Compound & Theory & Barrier height Φ_Bn [eV] \\
\hline
Nb(110) bonded to rutile-type GeO2(101) & ML-r2SCAN+rVV10 with HSE06 band edges & 0.37 \\
Cd(0001) on K-ended KMgF3(001) (cubic perovskite structure) & ML-r2SCAN+rVV10 with HSE06 band edges & 4.78 \\
Pt3Sn(111) bonded to Y2O3(110) & ML-r2SCAN+rVV10 with HSE06 band edges & 2.93 \\
AgMg(110) bonded to baddeleyite-type ZrO2(111) & ML-r2SCAN+rVV10 with HSE06 band edges & 0.86 \\
Ir(001) on KCl(001) (rock salt structure) & ML-r2SCAN+rVV10 with HSE06 band edges & 3.19 \\
CuZn(110) on CaZrO3(001) (orthorhombic perovskite structure) & ML-r2SCAN+rVV10 with HSE06 band edges & 1.93 \\
CuZn(110) bonded to SnO2(101) & ML-r2SCAN+rVV10 with HSE06 band edges & -0.08 \\
Be(0001) on GeO2(0001) (quartz structure) & ML-r2SCAN+rVV10 with HSE06 band edges & 1.06 \\
Zn(0001) bonded to GaN(11−20) & ML-r2SCAN+rVV10 with HSE06 band edges & 1.09 \\
Cu3Au(111) bonded to Mg-terminated KMgF3(001) & ML-r2SCAN+rVV10 with HSE06 band edges & 4.85 \\
Co(0001) bonded to LiYF4(112) & ML-r2SCAN+rVV10 with HSE06 band edges & 4.19 \\
Ni(111) on BeAl2O4(100) (olivine structure) & ML-r2SCAN+rVV10 with HSE06 band edges & 5.25 \\